Estimates, from a fitted model

# ML-estimated band gap [eV]
K₂GeWO₆: 3.69
CoBiS₂.₉₁Te₀.₀₉: 0.61
Zn₀.₃₃S₀.₇Ga₀.₆₇P₀.₃: 2.40
HgZnGeSe₄: 1.65
ZnScCsS₃ (Cmcm, no. 63): 2.80
CoNa₂Si₂S₆: 2.38
FeIn₂Te₄: 0.92
Co₀.₈Cu₀.₂Cl₂: 2.88